Predictions of a model fitted to DFT for materials that may not exist (not calculations).

Calculations on amorphous Ti44Te56 with ML-r2SCAN+rVV10 (remark: a learned potential made the glass) yield an average bond length of 2.727 Å.

With ML-r2SCAN, we obtain for EuCu2Ge2 (I4/mmm) an ε2^inter(0.75 eV) of 36.1.

With ML-r2SCAN, we obtain for orthorhombic Pt2TaB4 (Immm, No. 71) a zero-point energy correction of 70.5 meV atom⁻¹.

With ML-r2SCAN, we obtain for Ag3AsO4 (C2/c) a vibrational Helmholtz energy A_vib at 100 K of 47.1 meV atom⁻¹.